ML estimates:

Task: estimate the ML-RPBE result for hexagonal Sr2Tc3Ga(0001) surface (P6_3/mmc).
Answer: adsorption energy of atomic oxygen at the GGA-RPBE level -0.94 eV

Task: estimate the ML-DFT (r2SCAN) result for tetragonal Y6Mn3Zn8Ga16 (P4/mmm).
Answer: plasma frequency 3.07 eV